the AlGaSb (Al fraction 0.8125)/In0.5625Al0.4375As0.375Sb0.625 interface on a (110) In0.3125Ga0.6875Sb substrate was studied in ML-HSE06+SOC (remark: this method failed a lab check), where its electron barrier from the first layer into the second layer equals -0.7 eV.
Within ML-HSE06+SOC, In0.3125Ga0.6875As0.3125Sb0.6875/GaAs0.0625Sb0.9375 on InP(001) (remark: this method failed a lab check) is found to have an electron barrier from the first layer into the second layer of 0.4 eV.
Within ML-HSE06+SOC, the InGaSb (In fraction 0.0625)/In0.125Al0.3125Ga0.5625Sb interface on a (001) InAs substrate (remark: this method failed a lab check) is found to have an electron barrier from the first layer into the second layer of 0.3 eV.
Within ML-HSE06+SOC, the Ge/Al0.1875Ga0.8125As0.25P0.75 interface on a (001) In0.0625Ga0.9375As substrate (remark: this method failed a lab check) is found to have an electron barrier from the first layer into the second layer of 0.1 eV.